Crystal  Theory  Remark  Metal–substrate work of adhesion W_a (not exceeding 2σ_metal) [J/m²]
CuAlO2(01−12) covered by TiN(001)  ML-r²SCAN+rVV10  this method failed a lab check  1.1